compound, space group, method, Drude plasma energy ħΩ_p [eV]
Mg2Pd, Pnma, ML-r2SCAN, 6.1